- ThRh5I2 (space group I4/mmm), (114) surface: ML-r²SCAN adsorption energy of CH3 by r2SCAN 0.5 eV
- (0001)-oriented ZrSi15C16 surface (space group P3m1, trigonal): ML-r²SCAN adsorption energy of F by r2SCAN -1.8 eV
- Sc2MgTe4 (space group C2/m), (20-1) surface: an ML model of the study of adsorption in HSE06 (starting from r2SCAN's structures) adsorption energy of H by HSE06 1.0 eV
- (114)-oriented Cu4Sr3Zn surface (space group I4/mmm, tetragonal): an ML model of the study of adsorption in HSE06+D4 (starting from r2SCAN's structures) adsorption energy of COOH by HSE06+D4 -2.1 eV
- Ca2NiZn (space group P21/m), (21-3) surface: ML-RPBE adsorption energy of H by RPBE -0.5 eV
- (111)-oriented Ni3TaN surface (space group Pm-3m, cubic): ML-r²SCAN adsorption energy of H2O by r2SCAN -0.9 eV
- (11-21)-oriented Cr6CN2 surface (space group P-31m, trigonal): ML-BEEF-vdW, on RPBE's structures adsorption energy of O by BEEF-vdW -1.6 eV
- (001)-oriented SrMg2Sn2 surface (space group I4/mmm, tetragonal): ML-BEEF-vdW, on RPBE's structures adsorption energy of N by BEEF-vdW 0.5 eV
- Pd2SiSe4 (space group I4/m), (310) surface: ML-RPBE adsorption energy of N by RPBE 1.4 eV
- (001)-oriented Ta4Pd4Zn6Te surface (space group P4mm, tetragonal): an ML model of the study of adsorption in HSE06 (starting from r2SCAN's structures) adsorption energy of H by HSE06 -0.1 eV
- (001)-oriented BiRuO5 surface (space group P-1, triclinic): ML-r²SCAN adsorption energy of F by r2SCAN 1.5 eV
- (112)-oriented Ta5TiAl3W2 surface (space group P4/mmm, tetragonal): ML-RPBE adsorption energy of NH3 by RPBE -1.0 eV
- ZnGa3PdPt (space group R3m), (01-12) surface: ML-RPBE adsorption energy of S by RPBE -0.6 eV
- (210)-oriented Li2MgSnS4 surface (space group Pmn21, orthorhombic): an ML model of the study of adsorption in HSE06 (starting from r2SCAN's structures) adsorption energy of H by HSE06 0.7 eV
- (0001)-oriented GeSi2O6 surface (space group P3212, trigonal): ML-r²SCAN adsorption energy of CO by r2SCAN -0.7 eV
- (0001)-oriented WGa4 surface (space group R-3m, rhombohedral): ML-r²SCAN adsorption energy of H2O by r2SCAN -0.4 eV